Neural-network predictions for real and hypothetical materials (not simulated directly).

Co3Si on amorphous HfSiO4 / ML-r2SCAN meta-GGA (remark: a learned potential made the glass) / work of adhesion Wad for rigid separation: 0.96 J m⁻²
Re3La/a-HfO2 interface / ML-r2SCAN meta-GGA (remark: a learned potential made the glass) / work of adhesion Wad for rigid separation: 2.76 J m⁻²
AuSr/a-Al2O3 interface / ML-r2SCAN meta-GGA (remark: a learned potential made the glass) / work of adhesion Wad for rigid separation: 1.77 J m⁻²
crystalline Mo3AlC4 on amorphous ZrO2 / ML-r2SCAN meta-GGA (remark: a learned potential made the glass) / work of adhesion Wad for rigid separation: 2.30 J m⁻²